Properties predicted by machine learning:

* Cd1 Cu2 S1 Se3 Sn1 [Cm], V_Cu defect, at the chemical potential limit most favorable to the defect: ML-r²SCAN with HSE06 band edges (remark: further charges may be stable) formation energy with Fermi level in mid gap 0.45 eV